Rough figures, taken from calculations and perturbed at random

approximate DFT-HSE06 predicts that Li on Zn's site next to Sn on Ga's site in InGaZnO4 (P2/m) (an ordered alloy) has a (0/+1) defect level above the top of the valence band of 0.38 eV. approximate DFT-HSE06 predicts that the O vacancy complexed with a La dopant on an Al site in corundum (Al2O3) has a pair binding energy (isolated defects minus complex) for La(Al)^{×} + V(O)′′ ⇌ (La(Al)–V(O))′′ of 2.1 eV. approximate DFT-HSE06 gives a Ti dopant on an Al site complexed with a C dopant on a N site in 2H-AlN a (−1/0) defect level below the bottom of the conduction band of 0.46 eV. approximate DFT-HSE06 gives a Sn dopant on a Ga site complexed with a Mg dopant on a Ga site in beta-Ga2O3 a pair binding energy (isolated defects minus complex) for Mg(Ga)′ + Sn(Ga)^{•} ⇌ (Mg(Ga)–Sn(Ga))^{×} of -0.06 eV. approximate DFT-HSE06 predicts that interstitial O complexed with a Si dopant on a Hf site in polar orthorhombic HfO2 (Pca2_1) has a pair binding energy (isolated defects minus complex) for EF = Ev + Eg/2 of 0.78 eV. approximate DFT-HSE06 gives Be in an interstitial position complexed with a P dopant on a N site in α-GaN (remark: the host may rearrange around P_N–Be_i(0)) a pair binding energy (isolated defects minus complex) for neutral defects of 0.18 eV. approximate DFT-HSE06 predicts that a Sn-vacancy complex in diamond cubic Si (remark: the host may rearrange around v_Si(-2)) has a pair binding energy (isolated defects minus complex) for n-type limit, EF = Ec of 1.18 eV. approximate DFT-HSE06 gives Hf on In's site next to Sn on In's site in bixbyite In2O3 (Ia-3) a pair binding energy (isolated defects minus complex) for Fermi level at the host's own trapped hole's level of -0.54 eV.